Properties predicted by machine learning for known or invented materials (not first-principles results)

La3LuO6 in Ia-3 by ML-DFT-r2SCAN -> high-frequency dielectric constant ε_∞ (r2SCAN) 4.00